| Crystal | Functional | Gibbs free energy of grain boundary segregation [eV] |
|---|---|---|
| Mo with Sb in solid solution (550 K) | ML-DFT-r2SCAN | -1.15 |
| Al with Hg in solid solution (450 K) | ML-DFT-r2SCAN | -0.45 |
| Au with I in solid solution (500 K) | ML-DFT-r2SCAN | -0.73 |
| K in Au at 500 K | ML-DFT-r2SCAN | -1.00 |